Machine-learning estimates for real and hypothetical materials (not simulated directly):

Ca6Gd8In2O21 in F-43m / ML-r2SCAN (remark: without LO-TO splitting) / highest optical phonon frequency at Γ: 593 cm⁻¹